Machine-learning estimates (not calculations):

We ran ML-HSE06 on Rb2SrBr4 [Cmce] and found that its predicted energy band gap is 5.36 eV.

We ran ML-r²SCAN on Y5Ag2Ge2B [P6/mmm] and found that its mean linear CTE at 300 K is 12.2 ppm/K.

We ran ML-r2SCAN with HSE06's shift on Ga56Ge7Te8Se29 glass (at.%) (remark: a learned potential made the glass; this method failed a lab check) and found that its predicted Eg (Tauc) is 0.94 eV.

When the ruthenium–silicon anti-site defect pair in ordered Sn1.5Si1.5Ru [Cmcm] (charge: 0) is calculated with ML-r²SCAN, the close anti-site pair energy is 2.37 eV.

When Fm-3m MgSe(100) on P-3m1 Sm2O2S(0001) is calculated with ML-r2SCAN+rVV10 with HSE06 band edges (remark: 4f levels left out), the valence-band edge of MgSe above that of Sm2O2S is 1.00 eV.

When Ru3Mn in contact with a-SiO2 is calculated with ML-r²SCAN (remark: a learned potential made the glass; this method failed a lab check), the eWF is 4.38 eV.

When the (10-11) surface of SrNi3B [P6/mmm] is calculated with ML-r²SCAN, the work function is 2.89 eV.

We ran ML-r2SCAN+rVV10 with HSE06 band edges on P-3m1 SiTe2(01-11) on top of R-3m GeSb2Te4(0001) (remark: this method failed a lab check) and found that its electron injection barrier is 0.26 eV.

When the (010) surface of NbSbO5 [C2/c] is calculated with ML-r2SCAN+rVV10, the ionization energy is 7.62 eV.

When Pnma SrHfO3(010) on P63/mmc InSe(0001), coincidence cell 2 is calculated with ML-r2SCAN+rVV10 with HSE06 band edges, the valence-band edge of SrHfO3 above that of InSe is -0.90 eV.

We ran ML-r²SCAN on FrCsKRb3F6 [P2/c] and found that its hole effective mass is 3.7 m_0.

When Na7Cu7TeAsO12 [P1] is calculated with ML-HSE06, the optical dielectric constant is 3.74.